Surrogate-model predictions

orthorhombic Ta3N5 (001) with an orthorhombic Ag2BaSnSe4 (001) overlayer by ML-r2SCAN+rVV10 -> interfacial work of separation 0.84 J m⁻²
monoclinic HfZrO4 (001) [ferroelectric hafnia (100)] with a cubic NbC (100) overlayer by ML-r2SCAN+rVV10 (remark: this method failed a lab check: work of separation) -> interfacial work of separation 1.8 J m⁻²
antifluorite Rh2P (100) with a cubic Laves phase NdPt2 (100) overlayer by ML-r2SCAN+rVV10 -> interfacial work of separation 3.87 J m⁻²
orthorhombic Sb2S3 (100) with a rhombohedral BiAlO3 (11-20) overlayer by ML-r2SCAN+rVV10 -> interfacial work of separation 0.61 J m⁻²
hexagonal CaAgAs (10-10) with a tetragonal TaTe4 (100) overlayer by ML-r2SCAN+rVV10 (remark: this method failed a lab check: work of separation) -> interfacial work of separation 0.88 J m⁻²
cubic ZnAl2O4 (110) with a tetragonal ZnSnP2 (110) overlayer by ML-r2SCAN+rVV10 -> interfacial work of separation 1.13 J m⁻²
hexagonal LaCu2 (0001) with a cementite-type Cr3C (010) overlayer by ML-r2SCAN+rVV10 -> interfacial work of separation 4.1 J m⁻²
cubic CdTe (100) with an orthorhombic CuTe (001) overlayer by ML-r2SCAN+rVV10 (remark: this method failed a lab check: work of separation) -> interfacial work of separation 0.24 J m⁻²
cubic SrF2 (111) with a tetragonal CoPt (101) overlayer by ML-r2SCAN+rVV10 (remark: this method failed a lab check: work of separation) -> interfacial work of separation 0.48 J m⁻²
cubic CsF (100) with a cubic TaIr3 (100) overlayer by ML-r2SCAN+rVV10 (remark: this method failed a lab check: work of separation) -> interfacial work of separation 0.68 J m⁻²
tetragonal CaHCl (001) with a hexagonal Nb3Te4 (10-10) overlayer by ML-r2SCAN+rVV10 (remark: this method failed a lab check: work of separation) -> interfacial work of separation 0.32 J m⁻²
AuCu3-type TmIn3 (100) with a fcc Pt (110) overlayer by ML-r2SCAN+rVV10 -> interfacial work of separation 4.18 J m⁻²
tetragonal BiOF (001) with a hexagonal Zr (0001) overlayer by ML-r2SCAN+rVV10 (remark: this method failed a lab check: work of separation) -> interfacial work of separation 2.73 J m⁻²
I4/mmm Pt2Si(100) on Pnma GeSe(100) by ML-r2SCAN+rVV10 (remark: this method failed a lab check: work of separation) -> interfacial work of separation 1.15 J m⁻²
orthorhombic SrCaSn (100) with a rosiaite-type PbSb2O6 (11-20) overlayer by ML-r2SCAN+rVV10 -> interfacial work of separation 2.32 J m⁻²